Q: What does ML-r2SCAN+rVV10 give for InAl2As3 (010) in Cc, No. 9 (from the bulk band edges)?
A: The EA is 3.73 eV.

Q: What does ML-r2SCAN+rVV10 give for PtGeS3 in C2/m?
A: The TD derived from the average phonon frequency is 459 K.